Estimates, from a fitted model

For each compound: ML-estimated thermal conductivity [W/(m K)]; ML-estimated formation enthalpy [eV per atom]; ML-estimated incompressibility [GPa]
Sc0.9Yb1.1Si2O7 = 4.70 -3.5 157
La2Te5Ge = 0.81 -1.2 42.5
Mg4ErB3O10 = 3.46 -3.1 139
Sc0.97Yb0.03BO3 = 19.1 -3.4 168
Yb2Ge2Se7 = 1.03 -1.1 41.5
Li6CaPd3O7 = 3.03 -1.8 99
Cr4W3 = 73 0.06 248
Zr0.92Sb0.9Ir0.98Se0.2 [No. 216] = 5.2 -1.0 156
Mg2Ge0.9Si0.1 = 4.26 -0.35 54
GdNiSb = 2.54 -1.0 91
KCaF3 = 4.44 -3.7 50
In0.58Yb1.42Si2O7 = 3.80 -3.2 152
EuSe3 = 2.49 -1.2 38.7
CsScW2O8 = 2.21 -2.6 34.3
Sm3Al5S12 = 1.62 -1.8 70
Zn2GeSiN4 = 14.4 -0.72 200